ML-HSE06 with spin–orbit coupling predicts that the In0.125Ga0.875As0.125Sb0.875/In0.0625Al0.25Ga0.6875Sb heterojunction, coherently strained to (001)-oriented InP (remark: this method failed a lab check) has an electron barrier from In0.125Ga0.875As0.125Sb0.875 into In0.0625Al0.25Ga0.6875Sb of 0.20 eV.
ML-HSE06 with spin–orbit coupling predicts that the ZnS0.25Te0.75/ZnS0.375Te0.625 heterojunction, coherently strained to (001)-oriented GaAs (remark: this method failed a lab check) has an electron barrier from ZnS0.25Te0.75 into ZnS0.375Te0.625 of -0.06 eV.